Calculated results with some random noise added

{"formula": "alpha-Al2O3", "sg": "R-3c", "case": "Si on Al's site next to interstitial H", "xc": "approximate HSE", "binding energy (Si(Al)⁺ + Hᵢ⁻ -> (Si(Al)-Hᵢ)⁰, energy cost of separating the pair) [eV]": 0.96}
{"formula": "diamond cubic elemental silicon", "case": "Vac(Si)–Ge(Si) pair", "xc": "approximate HSE", "binding energy (Ge(Si)⁰ + Vac(Si)²⁺ -> (Ge(Si)-Vac(Si))²⁺, energy cost of separating the pair) [eV]": 0.25}